Predictions of a model fitted to DFT for known or invented materials (not calculations).

Cu3HfIO3 (space group P213, no. 198) (temperature: 300) was studied in ML-r²SCAN+rVV10, where its average LTC at 300 K excluding isotope scattering, from r2SCAN Boltzmann transport calculations equals 0.82 W/(m K).
Within ML-r²SCAN+rVV10, Ba3In12Se11Te4 (space group P-3m1, no. 164) (at 300 K) is found to have an isotopically pure lattice thermal conductivity of 1.64 W/(m K).